inverse perovskite Ti3AlN(100)/hexagonal LaSeF(10-12) interface, coincidence cell 2; ML-r²SCAN+rVV10 (remark: this method failed a lab check); work of separation per unit area: 1.48 J m-2
RaLa5Al8Th2O24 (P6/m), neutral O vacancy, O-rich; ML-DFT (r2SCAN); formation energy: 6.51 eV